Surrogate-model predictions

{"formula": "4H-SiC", "case": "As on C's site next to Be on Si's site", "xc": "ML-estimated HSE06", "binding energy of the neutral pair [eV]": 4.31}